crystal	space group	case	functional	remark	result
LaAgSnSe3	P21/m	-	ML-r²SCAN and r²SCAN+rVV10	-	static dielectric constant κ 31
Sn₁₈MoHf₃₆As₁₇	P3̄m1, no. 164	-	ML-r²SCAN	-	formation energy from the elements -0.7 eV per atom
InNaH₄	P4₂/m, no. 84	-	ML-r²SCAN	without LO-TO splitting	highest-frequency Γ mode without LO–TO splitting 1825 cm-1
Li (lithium metal)	Fm3̄m, no. 225	iridium dissolved at low concentration	ML-r²SCAN	-	solution enthalpy referenced to the pure solute element -0.5 eV
Re (0001) deposited on fluorite-structured CaF₂ (111)	-	-	ML-r²SCAN+rVV10	this method failed a lab check	separation work 0.5 J/m2
Mo(110) on YPO4(100) (zircon structure)	-	-	ML-r²SCAN+rVV10 with HSE06 band edges	-	n-SBH 3.3 eV
Bi (0001)–1L-MoSe₂ interface	-	-	ML-r²SCAN+rVV10 with HSE06 band edges	this method failed a lab check	n-SBH 0.3 eV
PtCo	R3̄m, no. 166	(0001) face	ML-r²SCAN	-	energy of adsorption of OOH (r²SCAN meta-GGA) 4.3 eV
VGeAs	P4/nmm, no. 129	(001) face	ML-RPBE	-	adsorption energy of atomic hydrogen at the GGA-RPBE level 0.1 eV
MgO/Ta$_2$O$_5$-doped SiO$_2$ glass (15.5 mol% MgO and 3.1 mol% Ta$_2$O$_5$)	-	-	an ML model of a learned potential	-	ρ 2.6 g/cm^3
Co₄As₃Pd₈Se₆	Pnma, no. 62	(101) face	ML-RPBE	-	adsorption energy of atomic hydrogen at the GGA-RPBE level -0.1 eV
S₂C₂	P2₁/c, no. 14	(001) face	ML-r²SCAN+rVV10	-	surface formation energy 0.1 J/m2
Hf₃Ca/amorphous ZrO₂ stack, interfacial oxygen 4.5 nm⁻²	-	-	ML-r²SCAN	a learned potential made the glass; this method failed a lab check	Φm,eff 3.5 eV
In₂Si₂O₇ (indium disilicate)	C2/m, no. 12	(311̄) face, from the bulk band edges	ML-r²SCAN	-	ionisation energy 8.0 eV
amorphous Be₂Ta₂O₇/GaN	-	-	ML-r²SCAN with hybrid band edges	a learned potential made the glass; this method failed a lab check	conduction band step from GaN to Be₂Ta₂O₇ 1.6 eV
Si2BP	I-42d	-	ML-r²SCAN+rVV10	-	lattice contribution to the thermal conductivity at 300 K (directional average, single isotope per element, r2SCAN + BTE) 176 W/(m K)
PdRhB	Pmn2₁, no. 31	-	ML-r²SCAN	-	formation energy from the elements -0.3 eV per atom
P4/nmm SrHBr(001) on I-42d CuAlTe2(110)	-	-	ML-r²SCAN+rVV10 with HSE06 band edges	-	valence band step from CuAlTe₂ to SrHBr -1.7 eV
Ca3CdO4	R-3c	(01-12) surface	ML-r²SCAN	-	surface formation energy 1.0 J/m2
Ca2AlO2(AsO4)	Cmc21	Ca vacancy, in the growth that favours it most	ML-r²SCAN with HSE06 band edges	further charges may be stable	formation energy ΔEf with the Fermi level at the center of the bandgap 2.5 eV
(SiO₂)₀.₆₉₃(P₂O₅)₀.₁₇(B₂O₃)₀.₀₇₂(Al₂O₃)₀.₀₆₅ glass	-	-	ML-r²SCAN+rVV10	a learned potential made the glass	Young's modulus E 58 GPa
K₆Po₂O	P3̄m1, no. 164	T = 300 K	ML-r²SCAN	-	monoisotopic lattice thermal conductivity 0.8 W/(m K)
GaTm₂N₃	Pnma, no. 62	-	ML-r²SCAN	-	formation energy from the elements -1.5 eV per atom
Pnma ZrPtGe(100) on Fd-3m Ge(100)	-	-	ML-r²SCAN+rVV10	this method failed a lab check	ideal work of separation (W_sep) 3.2 J/m2